Neural-network predictions for possibly hypothetical materials (not first-principles results).

formula & symmetry & system & functional & remark & result \\
\hline
Li3 Ni2 O6 Sb1 & No. 12 & - & ML-r²SCAN+U and HSE06 & - & clamped-ion dielectric permittivity ε(∞) 3.6 \\
LuSi on GaN(10-10) & - & - & ML-r2SCAN & - & interface energy E_int 0.7 J/m^2 \\
Ge1 Mg2 Pu4 S5 & No. 131 & - & ML-PBEsol & - & estimated band gap 0.0 eV \\
In3 Li3 Te10 & No. 4 & (201) facet & ML-r2SCAN & - & specific surface energy 0.2 J/m^2 \\
amorphous Si49Y34Sr17 oxide & - & - & ML-r²SCAN with HSE06's shift & a learned potential made the glass; this method failed a lab check & estimated optical band gap (Tauc) 6.2 eV \\
InxGa1−xAs (x = 0.875)/InP, coherently strained to (110)-oriented AlAs0.875Sb0.125 & - & - & ML-HSE06 with spin–orbit coupling & this method failed a lab check & valence band offset E_v(In0.875Ga0.125As) − E_v(InP) 0.6 eV \\
Al0.125Ga0.875As0.8125Sb0.1875/In0.25Al0.75As0.625Sb0.375, coherently strained to (001)-oriented In0.5625Ga0.4375As & - & - & ML-HSE06 with spin–orbit coupling & this method failed a lab check & conduction band offset E_c(In0.25Al0.75As0.625Sb0.375) − E_c(Al0.125Ga0.875As0.8125Sb0.1875) 0.6 eV \\
cubic KBr(110)/rhombohedral SnSb2Te4(0001) junction & - & - & ML-r²SCAN+rVV10 with HSE06 band edges & - & valence band offset E_v(KBr) − E_v(SnSb2Te4) -2.1 eV \\